Rough figures, taken from calculations and perturbed at random

α-Al2O3, nearest-neighbour pair of Ca on the Al sublattice and an empty Al lattice site / approximate HSE06 (remark: Ca_Al–v_Al(0) can rearrange into a lower defect; Ca_Al–v_Al can rearrange into a lower defect; v_Al can rearrange into a lower defect) / neutral complex dissociation energy 1.6 eV
monoclinic ZrO2, F_O-Y_Zr pair / approximate HSE06 / binding energy (positive if they attract) (between neutral defects) 5.05 eV
4H-SiC, nearest-neighbor pair of a Cl_C substitution and substitutional B on the C sublattice / approximate HSE06 / binding energy (positive if they attract) (B_C(-1) + Cl_C(+1) → B_C–Cl_C(0)) 0.61 eV
polar orthorhombic HfO2 [Pca21], Zr-on-Hf substitution adjacent to a single Sr atom replacing Hf / approximate HSE06 / neutral-state association energy 0.2 eV
wurtzite AlN [P63mc], 1NN complex of an extra H atom between lattice sites with Li at a site normally held by Al / approximate HSE06 / binding energy (Fermi level at mid-gap) 3.04 eV
silicon, interstitial C atom adjacent to the Zn_Si substitutional defect / approximate HSE06 (remark: Zn_Si–C_i can rearrange into a lower defect) / complex binding energy for total charge -2 0.25 eV
wurtzite GaN, Cd on Ga's site next to Si on Ga's site / approximate HSE06 / complex binding energy for total charge 0 0.65 eV
HfZrO4 [Pc], complex of the C-on-O substitution and C substituting for O at nearest-neighbour separation, an ordered alloy / approximate HSE06 (remark: a level of C_O–C_O may be missing) / pair binding energy (C_O(0) + C_O(+2) → C_O–C_O(+2)) 5.65 eV